Calculated results with some random noise added

{"formula": "polar orthorhombic HfO2", "case": "first-neighbour pair formed by Sc at a site normally held by Hf and Sr substituting for Hf", "xc": "approximate HSE06", "complex binding energy for total charge 0 [eV]": 0.77}